{"formula": "MgTlAs", "sg": "P21/m", "xc": "ML-r2SCAN, quasi-harmonic to first order", "average linear CTE at room temperature (r2SCAN) [ppm/K]": 19.2}
{"formula": "Cu3As", "sg": "I-43d", "xc": "ML-r2SCAN, quasi-harmonic to first order", "average linear CTE at room temperature (r2SCAN) [ppm/K]": 18.8}